Estimates, from a fitted model

For each compound: ML-estimated Debye θ [kelvins]; ML-estimated shear modulus [GPa]; ML-estimated energy of formation [eV/atom]; ML-estimated room-temperature thermal conductivity [W/(cm K)]; ML-estimated highest phonon frequency [cm^-1]
TeIrSn3 | 238 46 -0.36 0.0216 201
LiCoAs | 316 36 -0.49 0.103 365
MnCu8P4 | 298 45 -0.19 0.110 372
Lu2Al2Pb | 242 44 -0.57 0.191 307
AgIr(CaN)4 | 341 43 -0.75 0.0304 713
Ca0.91Fe0.09O | 606 71 -3.09 0.052 455
EuTl | 145 17 -0.55 0.168 91.5
YbGeSe3 | 193 20 -1.16 0.0149 277
Ho0.01Tm0.99InNi4 | 313 57 -0.43 0.156 293
Ta0.2Ru1.8 [P4/mmm] | 458 170 -0.08 0.407 249
Nb4ReSi3 | 431 120 -0.64 0.159 462
Ti2FePtSb2 | 335 65 -0.70 0.091 269
NbNiSi [P-62m] | 466 110 -0.69 0.098 425
Co0.74Ru0.26Si | 568 110 -0.51 0.062 445
TmNb2Al20 | 455 55 -0.23 0.164 397
SrAl2As2 | 340 41 -0.83 0.073 396